{"compound": "GaNaO₂", "space_group": "No. 166", "method": "ML-r²SCAN", "static permittivity": 10.2}
{"compound": "Ir(001)–KBr(001) interface", "method": "ML-r²SCAN+rVV10 with HSE06 band edges", "electron barrier [eV]": 2.58}